# Learned estimates of DFT results for known or invented materials (not calculations)

BaDy2O4 (Pnma); ML-HSE06 (remark: 4f levels left out); estimated lowest direct bandgap 4.81 eV